formula & symmetry & system & method & remark & result \\
\hline
BaSe3 & P-421m & I on Se's site & ML-r²SCAN+rVV10 with HSE06 band edges & further charges may be stable & (0/+1) CTL above the VBM 0.97 eV \\
Y$_{14}$TaSi$_7$BiCl$_{22}$ & R$\bar{3}$m, No. 166 & - & ML-DFT (r2SCAN) & - & bulk modulus B$_0$ 21.6 GPa \\
Y$_3$CuN$_2$ & P6$_3$/mmc, No. 194 & (10$\bar{1}$0) surface plane & ML-r²SCAN+rVV10 & - & work function 2.73 eV \\
MnCo$_4$Si$_3$ & Amm2, No. 38 & (100) surface plane & ML-DFT (r2SCAN) & - & COOH adsorption energy (r2SCAN) -1.49 eV \\
ordered Ga$_{0.25}$In$_{0.75}$N & Pmn2$_1$, No. 31 & point defect N$_{Ga}$ & ML-r²SCAN with HSE06 band edges & further charges may be stable & (−1/0) CTL above the VBM 1.51 eV \\
Li$_4$Sr$_3$P$_4$ & Immm, No. 71 & - & ML-DFT (r2SCAN) & - & isotropic average of the lattice thermal conductivity tensor at 300 K without isotopic disorder (phonon Boltzmann equation, r2SCAN meta-GGA) 2.80 W m-1 K-1 \\
Pt(001) on Y-ended YB2(0001) (aluminium diboride structure) & - & - & ML-r²SCAN+rVV10 & this method failed a lab check & work of separation W$_{sep}$ 5.19 J m-2 \\
Cr$_6$Si$_2$Mo$_8$W$_3$ & Fd$\bar{3}$m, No. 227 & - & ML-DFT (r2SCAN) & - & average linear thermal expansion coefficient at 300 K 5.9 ppm/K \\